Learned estimates of DFT results for possibly hypothetical materials:

We ran ML-DFT (r2SCAN) on half-Heusler TaRhSn and found that its estimated band gap is 1.11 eV.